These calculated values have been blurred a little, so none is exact.

Within approximate HSE, the trap level Et − Ev (3+/4+) for a V_O-V_O pair in cubic scandium oxide (Ia-3, cubic) comes to 2.73 eV.
In the case of a Ge_Y-F_O pair in cubic yttrium oxide, the trap level Et − Ev (2−/1−) from approximate r²SCAN is about 4.37 eV.
Approximate PBE0 predicts the trap level Et − Ev (0/2+) for C on O's site next to La on Al's site in alpha-Al2O3 (R-3c) (remark: the host may rearrange around C_O–La_Al(+2)) to be 4.2 eV.
The trap level Et − Ev (2−/1−) that approximate r²SCAN assigns to a Li_Al-Hf_Al pair in 2H-aluminum nitride (remark: at or just beyond a band edge in HSE06) is 5.2 eV.
For reference, the approximate r²SCAN trap level Et − Ev (1−/2+) for a V_O-V_In pair in bixbyite indium oxide (Ia-3, cubic) (remark: the host may rearrange around v_In–v_O(+2)) is 0.60 eV.
The predicted trap level Et − Ev (0/2+) for interstitial O next to interstitial O in InGaZnO4 (P2/m, an ordered alloy), using approximate PBE0, is about 1.0 eV.
Estimated trap level Et − Ev (0/1+) for a P_C-Ge_C pair in cubic diamond (carbon) (approximate HSE): 4.17 eV.
The trap level Et − Ev (1−/0) that approximate r²SCAN assigns to Mg on Ga's site next to P on N's site in wurtzite GaN (P63mc) (remark: Mg_Ga–P_N can rearrange into a lower defect) is about 0.83 eV.
